Predictions of a model fitted to DFT for real and hypothetical materials (not first-principles results):

ML-r2SCAN meta-GGA run on MgCdZn2S4 (I-4, no. 82), temperature: 300 finished: isotopically pure average lattice thermal conductivity at 300 K (r2SCAN, BTE) = 11 W/m-K